Predictions of a model fitted to DFT for real and hypothetical materials (not simulated directly)

crystal, symmetry, case, method, remark, result
dipotassium imidodisulfate, #15, -, ML-HSE06 hybrid DFT, -, ε(0) 5.65
I4/mmm K2MgH4(001) on I-42d CuInS2(101), -, -, ML-r2SCAN+rVV10, this method failed a lab check, work per unit area to separate the interface into two free surfaces 0.46 J/m2
PtNa2Br4, #2, -, ML-r2SCAN+rVV10, -, effective mass of a hole (m*_h) 3.8 m_e
TiFe3Bi3SrO12, #146, "neutral O vacancy, O-rich", ML-r2SCAN meta-GGA, -, energy of formation 3.72 eV
PdK2Si5S12, #125, -, ML-r2SCAN meta-GGA, -, modulus of rigidity 7.6 GPa
NpP4Se2, #62, "(102) surface plane, from the bulk band edges", ML-HSE06 hybrid DFT, -, ionization energy 5.85 eV
"a-Lu-Si-O-N (cation ratio Lu:Si = 73:27, N/(N+O) = 0.62)", -, -, ML-r2SCAN with HSE06's shift, a learned potential made the glass; this method failed a lab check, estimated Tauc gap 3.44 eV
AuInSnSe3, Cmcm, -, ML-r2SCAN+rVV10, without LO-TO splitting, ω_max(Γ) 215 cm^-1